1. Ta(110) on MoO$_{3}$(100): ML-r2SCAN+rVV10 with HSE06 band edges electron barrier 0.34 eV
2. Pb(001) on CdF$_{2}$(111): ML-r2SCAN+rVV10 with HSE06 band edges electron barrier 0.20 eV
3. Al3Sc(111) on LaScO3(001) (orthorhombic perovskite structure): ML-r2SCAN+rVV10 with HSE06 band edges electron barrier 1.80 eV
4. Ni(001) on LaAlO3(10−10) (rhombohedral perovskite structure): ML-r2SCAN+rVV10 with HSE06 band edges electron barrier 1.97 eV
5. Au(001) on ThO2(111) (fluorite structure): ML-r2SCAN+rVV10 with HSE06 band edges electron barrier 3.19 eV
6. Fe(110) on KBr(110): ML-r2SCAN+rVV10 with HSE06 band edges electron barrier 1.80 eV
7. Cu$_{3}$Au(111) on 4H-structured SiC(10$\bar{1}$0): ML-r2SCAN+rVV10 with HSE06 band edges electron barrier 1.79 eV
8. Cu$_{3}$Au(111) on polar orthorhombic hafnia-structured ZrO$_{2}$(110): ML-r2SCAN+rVV10 with HSE06 band edges electron barrier 2.34 eV